Surrogate-model predictions

* Pm-3m NdHg(110) on I4/mmm Gd2BiO2(001): surrogate r²SCAN+rVV10 W_sep 2.24 J/m2
* YRh2 (100) on VIr3 (100): surrogate r²SCAN+rVV10 W_sep 5.11 J/m2
* Ta2Si (112) on Ni3B (010): surrogate r²SCAN+rVV10 W_sep 5.74 J/m2
* Co2FeGa (100) on PtCoO2 (0001): surrogate r²SCAN+rVV10 W_sep 5.83 J/m2
* P63/mmc WB2(10-12) on Fm-3m CsF(100): surrogate r²SCAN+rVV10 (remark: this method failed a lab check: work of separation) W_sep 0.71 J/m2
* Fm-3m Na2O(111) on C2/c BiVO4(110): surrogate r²SCAN+rVV10 W_sep 1.03 J/m2
* C2/m Ni3Sn4(100) on Fm-3m HfC(100): surrogate r²SCAN+rVV10 W_sep 2.58 J/m2
* P4/mmm CoPt(101) on Fd-3m LaRh2(111): surrogate r²SCAN+rVV10 W_sep 3.22 J/m2
* NiMnSb (111) on Mg (0001): surrogate r²SCAN+rVV10 W_sep 1.99 J/m2
* Fm-3m TaN(100) on Fm-3m CaSe(100): surrogate r²SCAN+rVV10 (remark: this method failed a lab check: work of separation) W_sep 0.73 J/m2
* Sm (0001) on NbIr (101): surrogate r²SCAN+rVV10 W_sep 3.49 J/m2
* MoGe2 (001) on RuAl2 (111): surrogate r²SCAN+rVV10 (remark: this method failed a lab check: work of separation) W_sep 2.98 J/m2
* P63/mmc Tc(10-10) on I4/mcm W5Si3(110): surrogate r²SCAN+rVV10 W_sep 5.01 J/m2
* ilmenite-type CaSnO3 (01-12) on Zn2SnO4 (101) [spinel (111)]: surrogate r²SCAN+rVV10 W_sep 1.72 J/m2
* Ni2Si (001) on PbF2 (110): surrogate r²SCAN+rVV10 (remark: this method failed a lab check: work of separation) W_sep 0.84 J/m2
* HfB2 (11-20) on LaRh2 (100): surrogate r²SCAN+rVV10 W_sep 4 J/m2